Approximate values from a learned model for materials that may not exist (not simulated directly):

ML-r²SCAN+rVV10 run on CsGaSnS4 (space group P2/c) (remark: without LO-TO splitting) finished: ω_max(Γ) = 399 cm⁻¹
ML-r²SCAN+U run on Cr2FeTe3PClO14 (space group P-31c) (remark: without LO-TO splitting) finished: ω_max(Γ) = 973 cm⁻¹
ML-r2SCAN run on Ba2Nb2O7 (space group P-1) (remark: without LO-TO splitting) finished: ω_max(Γ) = 881 cm⁻¹
ML-PBE0 run on SrSb2B4O12 (space group C2/c) (remark: without LO-TO splitting) finished: ω_max(Γ) = 1432 cm⁻¹